Surrogate-model predictions

When a V₅Si₃(101) [I4/mcm]/HfH₂(101) [I4/mmm] junction is calculated with ML-predicted r²SCAN+rVV10, the work of separation is 3.2 J/m².
When P63/mmc Ru(10-10) on P63/mmc BN(0001) is calculated with ML-predicted r²SCAN+rVV10 (remark: this method failed a lab check: work of separation), the work of separation is 0.6 J/m².
We ran ML-predicted r²SCAN+rVV10 on P6/mmm CoSn(10-10) on I-42d ZnGeAs2(110) (remark: this method failed a lab check: work of separation) and found that its work of separation is 1.7 J/m².
We ran ML-predicted r²SCAN+rVV10 on an IrO₂(101) [P4₂/mnm]/PtGe(011) [Pnma] junction and found that its work of separation is 1.7 J/m².
We ran ML-predicted r²SCAN+rVV10 on a V(111) [Im3̄m]/Sr₃SnO(100) [Pm3̄m] junction and found that its work of separation is 2.2 J/m².
We ran ML-predicted r²SCAN+rVV10 on Pb(001) on top of rutile-type GeO₂(110) (remark: this method failed a lab check: a work of adhesion's change between two substrates) and found that its work of separation is 0.7 J/m².
When a Sm(0001) [P6₃/mmc]/LaMg₂(111) [Fd3̄m] junction is calculated with ML-predicted r²SCAN+rVV10, the work of separation is 1.8 J/m².
We ran ML-predicted r²SCAN+rVV10 on P63/mmc Hf(0001) on Pm-3m PaIr3(111) and found that its work of separation is 4.9 J/m².
We ran ML-predicted r²SCAN+rVV10 on Pna21 CdP2(110) on P21/m HfSe3(10-1) and found that its work of separation is 0.5 J/m².
We ran ML-predicted r²SCAN+rVV10 on I-42d CuInSe2(103) on P-4m2 InGaAs2(100) [zincblende (110)] and found that its work of separation is 0.8 J/m².
We ran ML-predicted r²SCAN+rVV10 on CuAu(101) on top of MgF₂(100) (remark: this method failed a lab check: a work of adhesion's change between two substrates) and found that its work of separation is 0.4 J/m².
When a HoRh(100) [Pm3̄m]/YPtSb(100) [F4̄3m] junction is calculated with ML-predicted r²SCAN+rVV10 (remark: this method failed a lab check: work of separation), the work of separation is 3 J/m².
When Fm-3m LaMg3(110) on I-4 Ni3P(100) is calculated with ML-predicted r²SCAN+rVV10, the work of separation is 3.1 J/m².
We ran ML-predicted r²SCAN+rVV10 on a TiPtSn(110) [F4̄3m]/GdGaO₃(100) [Pnma] junction and found that its work of separation is 1.8 J/m².
When I4/mmm La2BiO2(101) on Fm-3m Au(110) is calculated with ML-predicted r²SCAN+rVV10, the work of separation is 1.6 J/m².
When a Pt₂B(101̄0) [P6₃/mmc]/BaCu₂O₂(100) [I4₁/amd] junction is calculated with ML-predicted r²SCAN+rVV10 (remark: this method failed a lab check: work of separation), the work of separation is 1.8 J/m².
We ran ML-predicted r²SCAN+rVV10 on a MoC(101̄1) [P6̄m2]/Ti₂InN(0001) [P6₃/mmc] junction and found that its work of separation is 4.9 J/m².
When a Pd₅B₂(100) [C2/c]/Ir₂Si(010) [Pnma] junction is calculated with ML-predicted r²SCAN+rVV10, the work of separation is 3.6 J/m².
When an InP(110) [F4̄3m]/AlSb(110) [F4̄3m] junction is calculated with ML-predicted r²SCAN+rVV10, the work of separation is 1.6 J/m².
When an Os(101̄1) [P6₃/mmc]/Ta₂C(0001) [P3̄m1] junction is calculated with ML-predicted r²SCAN+rVV10, the work of separation is 7 J/m².
When a MgAu(111) [Pm3̄m]/Co₂FeSi(100) [Fm3̄m] junction is calculated with ML-predicted r²SCAN+rVV10, the work of separation is 2.5 J/m².
When a Pt₃Ge(101) [I4/mcm]/Ta₂GaC(0001) [P6₃/mmc] junction is calculated with ML-predicted r²SCAN+rVV10, the work of separation is 5.4 J/m².
We ran ML-predicted r²SCAN+rVV10 on Fm-3m ZrN(100) on Pmmn Ag3Sn(001) and found that its work of separation is 1.5 J/m².
We ran ML-predicted r²SCAN+rVV10 on a FeAl₆(001) [Cmcm]/ZrSi₂(021) [Cmcm] junction and found that its work of separation is 2.5 J/m².
We ran ML-predicted r²SCAN+rVV10 on a LaZn(100) [Pm3̄m]/Ti₂C(100) [Fd3̄m] junction and found that its work of separation is 2.7 J/m².
When a NbP(101) [I4₁md]/AuSn(0001) [P6₃/mmc] junction is calculated with ML-predicted r²SCAN+rVV10, the work of separation is 2.3 J/m².
When a LiPd(101̄0) [P6̄m2]/CeO₂(111) [Fm3̄m] junction is calculated with ML-predicted r²SCAN+rVV10 (remark: this method failed a lab check: work of separation), the work of separation is 1.5 J/m².
We ran ML-predicted r²SCAN+rVV10 on a PdGe(011) [Pnma]/Ca₂AsI(0001) [R3̄m] junction (remark: this method failed a lab check: work of separation) and found that its work of separation is 0.3 J/m².
We ran ML-predicted r²SCAN+rVV10 on a MoO₂(001) [P4₂/mnm]/BaZrO₃(100) [Pm3̄m] junction (remark: this method failed a lab check: work of separation) and found that its work of separation is 1.7 J/m².
We ran ML-predicted r²SCAN+rVV10 on an YSi(010) [Cmcm]/YCu₅(112̄1) [P6/mmm] junction and found that its work of separation is 2.1 J/m².
When a K₂PdCl₄(001) [P4/mmm]/CaSO₄(010) [Cmcm] junction is calculated with ML-predicted r²SCAN+rVV10, the work of separation is 0.2 J/m².
When an Au(100) [Fm3̄m]/ThGe(100) [Fm3̄m] junction is calculated with ML-predicted r²SCAN+rVV10, the work of separation is 2.4 J/m².